{"formula": "CaPbAlNbO6", "sg": "R3", "xc": "ML-r²SCAN", "electronic permittivity by r2SCAN": 5.1}
{"formula": "Ir₂P–Ge(001) interface", "xc": "ML-r²SCAN", "interface energy [J/m²]": 0.7}
{"formula": "InGa2N3", "sg": "Cmc21", "case": "N on In's site", "xc": "ML-r2SCAN with HSE06 band edges", "remark": "further charges may be stable", "transition level above valence band (0/-1) [eV]": 1.9}
{"formula": "AgCr2Si", "sg": "P63/mmc", "xc": "ML-r²SCAN", "plasma frequency [eV]": 2.7}
{"formula": "triclinic Ca1 La4 S7", "sg": "P1̄", "case": "neutral La vacancy (VLa), lanthanum chemical potential at its upper limit", "xc": "ML-r²SCAN", "defect formation energy [eV]": 8.5}
{"formula": "monoclinic As1 Ba1 Ga1 Na1 Sb1 Sr2 Te2", "sg": "P2₁/c", "xc": "ML-r2SCAN+rVV10", "bulk modulus [GPa]": 33}
{"formula": "orthorhombic Ga2 Se4 Sr1", "sg": "Cccm", "xc": "ML-r²SCAN", "electronic permittivity by r2SCAN": 5.7}
{"formula": "triclinic Be1 Hf2 O3 S2", "sg": "P1̄", "xc": "ML-r2SCAN+rVV10", "shear modulus [GPa]": 76}